Estimates for ideal, clean interfaces

Pm-3m LiTl(100) on R-3c AlF3(10-14) / ML-predicted r²SCAN+rVV10 (remark: this method failed a lab check: work of separation) / work of separation per unit area 0.95 J/m2
P4mm BaTiO3(210) on Pbcm PbO(100) / ML-predicted r²SCAN+rVV10 / work of separation per unit area 0.64 J/m2